Q: What does ML-DFT (r2SCAN) give for Sn12Ni4Cu22Li (P4mm, No. 99)?
A: The predicted electronic band gap is 0.00 eV.

Q: What does ML-DFT (r2SCAN) give for ordered YIn0.5Ga0.5 (Fm-3m, No. 225)?
A: The plasma frequency is 3.79 eV.

Q: What does ML-r2SCAN+rVV10 give for NbP2S6 (P1, No. 1)?
A: The bulk elastic modulus is 25.2 GPa.

Q: What does ML-r2SCAN+rVV10 give for O5H4CdN10 (P63/mmc, No. 194)?
A: The electron effective mass m* is 4.2 m_e.

Q: What does ML-r2SCANh give for WLaN3 (R3c, No. 161) (remark: without LO-TO splitting)?
A: The top zone-centre optical mode is 1005 1/cm.

Q: What does ML-DFT (r2SCAN) give for Ca2RhH6 (Fm-3m)?
A: The predicted electronic band gap is 0.00 eV.

Task: estimate the ML-r2SCAN+rVV10 with HSE06 band edges result for Er at the Sr position in Y2Sr3P2Se11 (P21/c, No. 14) (growth conditions giving the lowest defect formation energy) (remark: further charges may be stable).
Answer: ΔH_f (E_F = E_VBM + E_g/2) 1.18 eV

Task: estimate the ML-DFT (r2SCAN) result for Ti2Pd3/AlN(0001).
Answer: interface energy E_int 1.93 J/m²

Q: What does ML-HSE06 with spin–orbit coupling give for a ZnSe/Al0.5625Ga0.4375As0.4375Sb0.5625 heterostructure, pseudomorphic on AlAs(001) (remark: this method failed a lab check)?
A: The valence band offset (first layer relative to the second layer) is -1.45 eV.

Q: What does ML-r2SCAN+rVV10 with HSE06 band edges give for monolayer PtTe2/Pt(111) (remark: this method failed a lab check)?
A: The Schottky barrier Φ_n is 1.02 eV.

Q: What does ML-r2SCAN+rVV10 give for UFeCa3S6 (R-3c, No. 167) (for T = 300 K)?
A: The κ_L (isotopically pure) is 1.37 W m⁻¹ K⁻¹.

Q: What does ML-DFT (r2SCAN) give for CrSc2C3 (P63/mmc, No. 194)?
A: The plasma frequency is 2.35 eV.